Crystal, Symmetry, System, Method, Remark, Ionization potential [eV]
Cs4HfSe4, P21/c, (021) surface, ML-r2SCAN, -, 3.7
Zn(IO3)2·H2O, P21/c, (011) surface, ML-r2SCAN, -, 7.0
CuSeO4, Imma, (001) surface, ML-r2SCAN+U+rVV10, -, 8.6
CaMnOSe, Pca21, (010) surface, ML-r2SCAN, -, 4.6
NaMgWN3, P21/m, (11-1) surface, ML-r2SCAN, -, 4.3
SrGeSeS, P21/c, (010) surface, ML-r2SCAN+rVV10, -, 4.2
PtSe2 (platinum diselenide), Pnma, (001) surface, ML-r2SCAN+rVV10, -, 5.3
SrNdCrRuO6, P21, (100) surface, ML-r2SCAN, 4f levels left out, 4.6
C12H19NO2, Cc, (010) surface, ML-r2SCAN, -, 5.1
Cs3Tm3Mg2Cd5S13, C2, (110) surface, ML-r2SCAN+rVV10, 4f levels left out, 5.1
CaGe2S5, Cmce, (110) surface, ML-r2SCAN, -, 6.2
ZrPtO4, P2/c, (100) surface, ML-r2SCAN+rVV10, -, 6.2
Ca20Gd9Sc3Sb12S36, I4/mmm, (100) surface, ML-r2SCAN, -, 3.7
Sr5Al2As6, Pbam, (201) surface, ML-r2SCAN+rVV10, -, 3.5
BaCa2Sb2, P-3m1, (10-13) surface, ML-r2SCAN, -, 3.7
BaAg2HgF6, Cmmm, (021) surface, ML-r2SCAN, -, 5.7
RbCa2IBr3F, P-1, (001) surface, ML-r2SCAN+rVV10, -, 6.8
Mg4ZnO5, I4/m, (001) surface, ML-r2SCAN, -, 5.0
Zr3SeO8, P21/c, (100) surface, ML-r2SCAN, -, 6.8
AgSbOS, P4/nmm, (102) surface, ML-r2SCAN+rVV10, -, 4.6
Th2HfSe6, P-31m, (0001) surface, ML-r2SCAN+rVV10, -, 6.6
K6Si2OS6, P21/c, (010) surface, ML-r2SCAN+rVV10, -, 3.7
KCuNiF6, P4/nmm, (111) surface, ML-r2SCAN+U, -, 8.0
RbK2LaV2O8, P-3m1, (0001) surface, ML-r2SCAN+U, -, 6.2